Surrogate-model predictions

With estimated r2SCAN+rVV10, we obtain for Pm-3m HoHg(111) on Pm-3m Sc3InN(110) an ideal work of separation of 2.33 J m-2.

With estimated r2SCAN+rVV10, we obtain for MgPd(110) grown on Ni$_3$P(110) an ideal work of separation of 2.52 J m-2.

With estimated r2SCAN+rVV10, we obtain for Pm-3m HoTl(111) on P63/mmc Os(0001) an ideal work of separation of 3.33 J m-2.

With estimated r2SCAN+rVV10, we obtain for Pd$_5$B$_2$(100) grown on In(101) an ideal work of separation of 2.57 J m-2.

With estimated r2SCAN+rVV10, we obtain for P4/mmm CuAu(101) on Pmmn Cu3Sn(100) an ideal work of separation of 2.33 J m-2.

With estimated r2SCAN+rVV10, we obtain for a Cr(110)/PbWO$_4$(001) (scheelite type) stack (remark: this method failed a lab check: a work of adhesion's change between two substrates) an ideal work of separation of 1.73 J m-2.

With estimated r2SCAN+rVV10, we obtain for Mo$_3$B$_2$(100) grown on Ni(100) an ideal work of separation of 4.83 J m-2.

Calculations on Pm-3m SrTl(110) on Pm-3m YbPd(111) with estimated r2SCAN+rVV10 yield an ideal work of separation of 1.89 J m-2.

With estimated r2SCAN+rVV10, we obtain for MgPd(110) grown on LiGa(110) an ideal work of separation of 2.11 J m-2.

Calculations on YF$_3$(010) grown on RbHgF$_3$(110) with estimated r2SCAN+rVV10 yield an ideal work of separation of 0.98 J m-2.

Calculations on Mo(110) grown on SiS$_2$(010) with estimated r2SCAN+rVV10 (remark: this method failed a lab check: work of separation) yield an ideal work of separation of 1.87 J m-2.

With estimated r2SCAN+rVV10, we obtain for AgInSe$_2$(101) grown on HoAuSn(110) an ideal work of separation of 1.42 J m-2.